Estimated by a model fitted to DFT

{"compound": "Ge-I", "system": "nearest-neighbour configuration of the C interstitial and Te occupying one Ge site", "method": "ML-predicted HSE06", "energy lowering upon pairing, Te_Ge(+2) + C_i(0) → Te_Ge–C_i(+2) [eV]": 0.46}
{"compound": "c-In2O3", "system": "N-on-O substitution paired with the Cl interstitial at nearest-neighbour distance", "method": "ML-predicted HSE06", "Fermi-level-dependent binding energy at the conduction band's bottom [eV]": 0.95}
{"compound": "4H-SiC", "system": "nearest-neighbour pair of Be substituting for Si and Ca substituting for C", "method": "ML-predicted HSE06", "binding energy of the complex formed via Be_Si(0) + Ca_C(+2) → Be_Si–Ca_C(+2) [eV]": 3.98}
{"compound": "zinc-blende GaAs", "space_group": "F-43m", "system": "Se in place of one As atom paired with a Cl atom at an interstitial site", "method": "ML-estimated HSE06", "binding energy at E_F = mid-gap [eV]": 0.51}
{"compound": "hexagonal BN", "system": "nearest-neighbor pair of a Cl_i interstitial and substitutional carbon on the nitrogen sublattice", "method": "ML-HSE06", "charge-conserving binding energy for C_N(0) + Cl_i(+1) → C_N–Cl_i(+1) [eV]": 1.26}
{"compound": "3C-GaP", "system": "In_Ga-V_Ga complex", "method": "ML-predicted HSE06", "binding energy (positive if they attract) (between neutral defects) [eV]": 0.15}
{"compound": "α-quartz GeO2", "space_group": "P3121", "system": "F_O substitution paired with Na on the Ge site", "method": "ML-predicted HSE06", "pair binding energy at total charge +1 [eV]": 2.06}
{"compound": "2H-WSe2", "system": "nearest-neighbour configuration of substitutional Nb on the W site and a single Mo atom replacing W", "method": "ML-estimated HSE06", "binding energy (positive if they attract) (Mo_W(0) + Nb_W(-1) → Mo_W–Nb_W(-1)) [eV]": -0.17}